Machine-learning estimates for materials that may not exist (not calculations):

Formula & Space group & Functional & Formation enthalpy [eV/atom] \\
\hline
monoclinic Mn3Nb8In3Fe6C13 & #12 & ML-DFT (r2SCAN) & -0.23 \\
Ti6Cr2Se3N6O3 & I4/m & ML-DFT (r2SCAN) & -1.82 \\
Ca2AuO3 & P2/m & ML-DFT (r2SCAN) & -2.21 \\
tetragonal Sr5Ti4Cu & #123 & ML-DFT (r2SCAN) & 0.20 \\